Rough figures, taken from calculations and perturbed at random

{"formula": "GaAs", "sg": "F-43m", "case": "vacancy-assisted Al on Ga sites (with V_Ga) in the -3 charge state, zinc-blende", "xc": "approximate HSE06", "migration barrier (in all three dimensions) [eV]": 1.82}
{"formula": "MgO", "sg": "Fm-3m", "case": "C migration by the interstitial mechanism, rock-salt, charge +4", "xc": "approximate HSE06", "diffusion barrier (in all three dimensions) [eV]": 3.17}
{"formula": "ZrSiO4", "sg": "I41/amd", "case": "Al on Si's site next to P on Si's site", "xc": "approximate HSE06", "depth of the 0/-2 level below the CBM [eV]": 0.17}
{"formula": "h-BN", "sg": "P63/mmc", "case": "Mg_B-H_i pair", "xc": "approximate HSE06", "charge-neutral pair binding energy [eV]": 5.52}
{"formula": "bixbyite Y2O3", "case": "nearest-neighbor pair of a V_O vacancy and Al replacing an Y atom", "xc": "approximate HSE06", "complex binding energy, Al_Y(0) + v_O(+2) → Al_Y–v_O(+2) [eV]": 1.36}
{"formula": "2H-AlN", "case": "Ge on Al's site next to Ge on Al's site", "xc": "approximate HSE06", "remark": "the host may rearrange around Ge_Al–Ge_Al(-2)", "transition level above valence band (0/-2) [eV]": 5.38}
{"formula": "SiGe, ordered as zinc blende (the real alloy is random)", "case": "Sb interstitial in the -1 charge state", "xc": "approximate r2SCAN", "migration barrier (within the (1 -1 -1) plane) [eV]": 0.89}
{"formula": "sinoite (Si2N2O)", "case": "V_O defect directly beside the N-on-O substitution", "xc": "approximate HSE06", "remark": "at or just beyond a band edge in HSE06", "location of ε(-2/-3) above the valence band edge [eV]": 6.46}
{"formula": "wurtzite ZnO", "case": "first-neighbour pair formed by the F-on-O substitution and a vacancy left by a missing Zn atom", "xc": "approximate HSE06", "+1/0 level below the conduction band minimum [eV]": 1.96}
{"formula": "diamond cubic Si", "sg": "Fd-3m", "case": "substitutional N on the Si site paired with In at a site normally held by Si at nearest-neighbour distance", "xc": "approximate HSE06", "binding energy (positive if they attract) (In_Si(-1) + N_Si(+1) → In_Si–N_Si(0)) [eV]": 1.77}
{"formula": "monoclinic HfO2", "case": "interstitial O next to interstitial O", "xc": "approximate HSE06", "binding energy of the complex formed via O_i(0) + O_i(+1) → O_i–O_i(+1) [eV]": -0.17}
{"formula": "YF3", "case": "+4 state of Hf on interstitial sites, orthorhombic", "xc": "approximate r2SCAN", "remark": "The lowest form's or the saddle's largest moves, in the smaller cell and then in HSE06, add up to over 0.8 Å, so HSE06's value is less sure", "migration barrier (along [0 1 0]) [eV]": 2.18}
{"formula": "α-GaN", "case": "complex of B in place of one Ga atom and substitutional F on the N sublattice", "xc": "approximate HSE06", "binding energy (positive if they attract) (B_Ga(0) + F_N(0) → B_Ga–F_N(0)) [eV]": 0.67}
{"formula": "α-Al2O3", "sg": "R-3c", "case": "Hf_Al substitution beside substitutional C on the Al sublattice", "xc": "approximate HSE06", "remark": "C_Al–Hf_Al(-3) has rearranged away from the named sites; the host may rearrange around C_Al–Hf_Al(-3); C_Al–Hf_Al(-4) can rearrange into a lower defect; C_Al–Hf_Al(-4) has rearranged away from the named sites; the host may rearrange around C_Al–Hf_Al(-4); C_Al–Hf_Al(-4) may not be converged", "ε(-3/-4) − E_V [eV]": 6.45}
{"formula": "4H-SiC", "case": "B on C's site next to O on C's site", "xc": "approximate HSE06", "binding energy, neutral complex from neutral partners [eV]": 2.52}
{"formula": "germanium", "case": "Mo on interstitial sites in the +1 charge state, unpaired electrons: 1", "xc": "approximate r2SCAN", "remark": "The search reached its limit of time before it had tried every likely hop, so a lower path is likelier than usual; The program warned of excitonic_instability at the lowest form or on the highest hop, so an electronic state may not be the lowest; If the spin changes on the way, to 3 unpaired electrons, the barrier in r2SCAN could be as low as 0.68 eV; If the spin changes on the way, to 5 unpaired electrons, the barrier in r2SCAN in the smaller cell could be as low as 0.83 eV", "long-range migration barrier (in all three dimensions) [eV]": 0.86}